Output of a DFT surrogate for possibly hypothetical materials (not simulated directly).

Formula  Theory  Remark  Schottky barrier to the conduction band [eV]
film of ScRe2 on Ga2AsSb(110)  ML-r²SCAN with HSE06 band edges  this method failed a lab check  -0.01
film of IrTe2 on GaSb(001)  ML-r²SCAN with HSE06 band edges  this method failed a lab check  0.50
film of Zr2Cu on AlP(001)  ML-r²SCAN with HSE06 band edges  this method failed a lab check  0.41
film of CuS on InGaAs2(001)  ML-r²SCAN with HSE06 band edges  this method failed a lab check  0.00